Calculated results with some random noise added

We ran approximate HSE06 on a defect pair of a substitutional La impurity at the Zr site and a substitutional C impurity at the O site (La_Zr–C_O) in ordered Hf0.5Zr0.5O2 (space group Pc) (an ordered alloy) and found that its binding energy (positive if they attract) (C_O(+2) + La_Zr(-1) → C_O–La_Zr(+1)) is 1.12 eV.